These calculated values have been blurred a little, so none is exact.

What does approximate dielectric-dependent hybrid+SOC give for the conduction band offset E<sub>c</sub>(β-Al<sub>1.25</sub>In<sub>0.5</sub>Ga<sub>0.25</sub>O<sub>3</sub>) − E<sub>c</sub>(β-Al<sub>0.5</sub>Ga<sub>1.5</sub>O<sub>3</sub>) of a β-(Al<sub>0.25</sub>Ga<sub>0.75</sub>)<sub>2</sub>O<sub>3</sub>/β-Al<sub>1.25</sub>In<sub>0.5</sub>Ga<sub>0.25</sub>O<sub>3</sub> heterostructure (substrate: β-Al<sub>0.5</sub>Ga<sub>1.5</sub>O<sub>3</sub>(010))? about 0.12 eV.
Entry for a WSi<sub>2</sub>(001) (I4/mmm)/Co<sub>2</sub>B(101) (I4/mcm) stack: approximate r2SCAN+rVV10 interfacial work of separation = about 4.7 J m⁻².
Approximate HSE06+SOC puts the electron barrier height shift for the As-doped a-Ti<sub>0.50</sub>Si<sub>0.50</sub>/Si contact (sample 17, dopant on Si site 1 in plane 5, with 4 Si neighbors) at about -0.96 eV.
Property: partitioning energy (bulk Al<sub>0.25</sub>Ga<sub>0.75</sub>As minus bulk GaAs); system: Al- or Ga-site Mg at the Al<sub>0.25</sub>Ga<sub>0.75</sub>As-on-GaAs(001) interface (1.56×10¹⁴ atoms/cm²); approximate r2SCAN meta-GGA value: 0.00 eV.
Note that the approximate r2SCAN meta-GGA binding energy of the complex (P<sub>Si</sub><sup>-</sup> + P<sub>Si</sub><sup>-</sup> -> (P<sub>Si</sub>–P<sub>Si</sub>)<sup>2-</sup>, positive if bound) for P on Si's site next to P on Si's site in β-Si3N4 (P63/m) is about 0.4 eV.
The approximate r2SCAN meta-GGA functional places the upper limit on E<sub>mig</sub> for 3D diffusion for Be-vacancy-assisted migration of Be-site Sc in wurtzite beryllium oxide (charge state -1) at about 2.7 eV.
Approximate r2SCAN meta-GGA puts the migration barrier within the (0 0 1) plane for Mg<sub>i</sub> diffusion in hexagonal boron nitride (charge state +2) at about 0.75 eV.
The approximate r2SCAN meta-GGA value of the per-defect segregation energy for a Σ17(410) molybdenum grain boundary with the atom at its small-volume site removed is -3.0 eV.
The approximate r2SCAN meta-GGA prediction for the monovacancy formation energy of Pt-vacancy-assisted migration of Pt-site Si in fcc platinum (remark: The final single points moved r2SCAN's barrier by -0.10 eV, so it depends on the k-points, or on which electronic state a run finds) is 0.95 eV.
